A fitted model's guesses for real and hypothetical materials (not calculations):

In0.625Al0.375As0.5625P0.4375/In0.375Al0.5Ga0.125As0.25P0.75 on Ge(001)
functional: ML-HSE06 + spin-orbit coupling
remark: this method failed a lab check
conduction band offset Ec(In0.375Al0.5Ga0.125As0.25P0.75) − Ec(In0.625Al0.375As0.5625P0.4375): 0.05 eV

GaAs0.6875P0.3125/In0.5Al0.5As0.75P0.25 heterojunction on a (001) AlAs substrate
functional: ML-HSE06 + spin-orbit coupling
remark: this method failed a lab check
conduction band offset Ec(In0.5Al0.5As0.75P0.25) − Ec(GaAs0.6875P0.3125): 0.06 eV

In0.625Ga0.375As0.75Sb0.25/In0.1875Al0.8125As0.875Sb0.125 on InP(001)
functional: ML-HSE06 + spin-orbit coupling
remark: this method failed a lab check
conduction band offset Ec(In0.1875Al0.8125As0.875Sb0.125) − Ec(In0.625Ga0.375As0.75Sb0.25): 0.81 eV

ZnS0.3125Se0.5625Te0.125/GaP heterojunction on a (110) GaAs0.25P0.75 substrate
functional: ML-HSE06 + spin-orbit coupling
remark: this method failed a lab check
conduction band offset Ec(GaP) − Ec(ZnS0.3125Se0.5625Te0.125): 0.17 eV

InAs0.1875P0.75Sb0.0625/AlP0.375Sb0.625 on Al0.8125Ga0.1875As(001)
functional: ML-HSE06 + spin-orbit coupling
remark: this method failed a lab check
conduction band offset Ec(AlP0.375Sb0.625) − Ec(InAs0.1875P0.75Sb0.0625): 0.33 eV

Cd0.0625Mg0.9375Se/GaSb heterojunction on a (001) InP substrate
functional: ML-HSE06 + spin-orbit coupling
remark: this method failed a lab check
conduction band offset Ec(GaSb) − Ec(Cd0.0625Mg0.9375Se): -0.02 eV

InAs0.1875P0.8125/InAs heterojunction on a (001) GaAs substrate
functional: ML-HSE06 + spin-orbit coupling
remark: this method failed a lab check
conduction band offset Ec(InAs) − Ec(InAs0.1875P0.8125): -0.37 eV

In0.5Ga0.5P/In0.625Al0.375As heterojunction on a (001) GaAs substrate
functional: ML-HSE06 + spin-orbit coupling
remark: this method failed a lab check
conduction band offset Ec(In0.625Al0.375As) − Ec(In0.5Ga0.5P): -0.23 eV

AlAs/In0.0625Ga0.9375As0.4375Sb0.5625 heterojunction on a (001) InP substrate
functional: ML-HSE06 + spin-orbit coupling
remark: this method failed a lab check
conduction band offset Ec(In0.0625Ga0.9375As0.4375Sb0.5625) − Ec(AlAs): -0.09 eV

GaAs/Al0.5625Ga0.4375As heterojunction on a (001) In0.375Al0.625As substrate
functional: ML-HSE06 + spin-orbit coupling
remark: this method failed a lab check
conduction band offset Ec(Al0.5625Ga0.4375As) − Ec(GaAs): 0.46 eV

In0.375Ga0.625As0.4375Sb0.5625/In0.75Al0.25As heterojunction on a (001) InP substrate
functional: ML-HSE06 + spin-orbit coupling
remark: this method failed a lab check
conduction band offset Ec(In0.75Al0.25As) − Ec(In0.375Ga0.625As0.4375Sb0.5625): -0.19 eV

In0.1875Al0.8125Sb/InP0.6875Sb0.3125 heterojunction on a (110) GaSb substrate
functional: ML-HSE06 + spin-orbit coupling
remark: this method failed a lab check
conduction band offset Ec(InP0.6875Sb0.3125) − Ec(In0.1875Al0.8125Sb): -0.99 eV

GaSb/In0.25Al0.75As0.5Sb0.5 heterojunction on a (001) In0.25Ga0.75Sb substrate
functional: ML-HSE06 + spin-orbit coupling
remark: this method failed a lab check
conduction band offset Ec(In0.25Al0.75As0.5Sb0.5) − Ec(GaSb): 0.29 eV

In0.125Al0.875As/In0.125Al0.75Ga0.125As0.625Sb0.375 heterojunction on a (001) InP substrate
functional: ML-HSE06 + spin-orbit coupling
remark: this method failed a lab check
conduction band offset Ec(In0.125Al0.75Ga0.125As0.625Sb0.375) − Ec(In0.125Al0.875As): 0.28 eV

In0.0625Al0.9375As0.6875P0.3125/AlP0.9375Sb0.0625 heterojunction on a (001) Zn0.5Mg0.5S substrate
functional: ML-HSE06 + spin-orbit coupling
remark: this method failed a lab check
conduction band offset Ec(AlP0.9375Sb0.0625) − Ec(In0.0625Al0.9375As0.6875P0.3125): -0.18 eV

In0.5625Ga0.4375As/Al0.1875Ga0.8125Sb heterojunction on a (001) InP0.9375Sb0.0625 substrate
functional: ML-HSE06 + spin-orbit coupling
remark: this method failed a lab check
conduction band offset Ec(Al0.1875Ga0.8125Sb) − Ec(In0.5625Ga0.4375As): 0.96 eV